Surrogate-model predictions

formula & theory & remark & result \\
\hline
V (110) coating on Sr-terminated cubic perovskite-type SrVO$_{3}$ (001) & estimated r2SCAN+rVV10 & this method has passed no lab check, and failed one on pairs that react & work of interfacial separation per unit area 1.68 J/m^2 \\
Imma BaAg2(112) on P21/m HfSe3(001) & estimated r2SCAN+rVV10 & this method failed a lab check: work of separation & interface separation energy 1.23 J/m^2 \\
B2 HoMg (110) on chalcopyrite CaGeN$_{2}$ (001) & estimated r2SCAN+rVV10 & this method failed a lab check: work of separation & interface separation energy 2.6 J/m^2 \\
R-3m Sb2Te3(0001) on Pm-3m CsBr(110) & estimated r2SCAN+rVV10 & - & interface separation energy 0.23 J/m^2 \\
Ag (111) coating on orthorhombic perovskite-type SrSnO$_{3}$ (001) & estimated r2SCAN+rVV10 & this method failed a lab check: a work of adhesion's change between two substrates & work of interfacial separation per unit area 1.05 J/m^2 \\
hexagonal Tc (10$\bar{1}$0) on cubic TaIr$_{3}$ (110) & estimated r2SCAN+rVV10 & - & interface separation energy 4.98 J/m^2 \\
tetragonal TiGa$_{3}$ (101) on hexagonal La (0001) & estimated r2SCAN+rVV10 & - & interface separation energy 2.75 J/m^2 \\
cubic YNiBi (110) on orthorhombic BaPdS$_{2}$ (110) & estimated r2SCAN+rVV10 & - & interface separation energy 1.4 J/m^2 \\